Machine-learning estimates, not calculations

estimated r²SCAN+rVV10 predicts that the MoSi2 (001)/PdSb2 (110) interface has a work per unit area to separate the interface into two free surfaces of 2.1 J/m².
estimated r²SCAN+rVV10 predicts that the ScGe (111)/Ti2O3 (01-12) interface has a work per unit area to separate the interface into two free surfaces of 1.5 J/m².
estimated r²SCAN+rVV10 predicts that the ZrRu (100)/Nb (110) interface has a work per unit area to separate the interface into two free surfaces of 5.1 J/m².
estimated r²SCAN+rVV10 predicts that the ZrGe (110)/SrBi2Ta2O9 (100) interface (remark: this method failed a lab check: work of separation) has a work per unit area to separate the interface into two free surfaces of 2.2 J/m².
estimated r²SCAN+rVV10 gives the NdZn (100)/NaN3 (01-12) interface (remark: this method failed a lab check: work of separation) a work per unit area to separate the interface into two free surfaces of 1 J/m².
estimated r²SCAN+rVV10 gives P63/mmc V2AlC(0001) on Fm-3m Pb(111) a work per unit area to separate the interface into two free surfaces of 2.8 J/m².
estimated r²SCAN+rVV10 gives the NdGa2 (0001)/Cs2TeBr6 (111) interface (remark: this method failed a lab check: work of separation) a work per unit area to separate the interface into two free surfaces of 1.7 J/m².
estimated r²SCAN+rVV10 predicts that the DyH2 (111)/SrGeTeO6 (0001) interface (remark: this method failed a lab check: work of separation) has a work per unit area to separate the interface into two free surfaces of 0.9 J/m².
estimated r²SCAN+rVV10 gives the WSi2 (110)/TaB (010) interface a work per unit area to separate the interface into two free surfaces of 5.1 J/m².
estimated r²SCAN+rVV10 gives the Co2FeSi (111)/Na2PtO2 (001) interface (remark: this method failed a lab check: work of separation) a work per unit area to separate the interface into two free surfaces of 1.2 J/m².
estimated r²SCAN+rVV10 predicts that the NbGa3 (101)/ε-GaSe (0001) interface (remark: this method failed a lab check: work of separation) has a work per unit area to separate the interface into two free surfaces of 0.5 J/m².
estimated r²SCAN+rVV10 predicts that the B6O (10-11)/Mg4Nb2O9 (0001) interface has a work per unit area to separate the interface into two free surfaces of 2.3 J/m².
estimated r²SCAN+rVV10 predicts that the MoN (10-10)/CuAu (110) interface has a work per unit area to separate the interface into two free surfaces of 2.6 J/m².
estimated r²SCAN+rVV10 gives the NbP (101)/Li3PO4 (100) interface (remark: this method failed a lab check: work of separation) a work per unit area to separate the interface into two free surfaces of 0.7 J/m².
estimated r²SCAN+rVV10 gives the ErMg (100)/Pt2Si3 (10-10) interface a work per unit area to separate the interface into two free surfaces of 3.2 J/m².
estimated r²SCAN+rVV10 predicts that the Cu2SnTe3 (121)/ScAlN2 (100) [wurtzite (11-20)] interface (remark: this method failed a lab check: work of separation) has a work per unit area to separate the interface into two free surfaces of 1.1 J/m².